Calculated results with some random noise added

Crystal  Space group  Case  Method  Result
beta-Ga2O3  C2/m  1NN complex of one O atom in an interstitial position with In substituting for Ga  approximate HSE06  charge transition level (+1/0) below the conduction band minimum 2.32 eV
m-ZrO2  -  first-neighbour pair formed by Ti substituting for Zr and the C_O substitutional defect  approximate HSE06  +2/-2 transition level relative to the CBM (downward) 2.19 eV
wurtzite GaN  -  C_Ga-N_i pair  approximate HSE06  distance of the +1/0 level below the conduction band 2.13 eV
alpha-Al2O3  R-3c  C_Al substitution  approximate HSE06  E_C − ε(+2/+1) 7.45 eV
wurtzite AlN  -  scandium replacing an aluminum atom beside lithium replacing an aluminum atom  approximate HSE06  distance of the +1/0 level below the conduction band 4.75 eV
HfZrO4  Pc  single F atom replacing O immediately neighbouring an extra H atom between lattice sites, an ordered alloy  approximate HSE06  depth of the 0/-2 level below the CBM 0.27 eV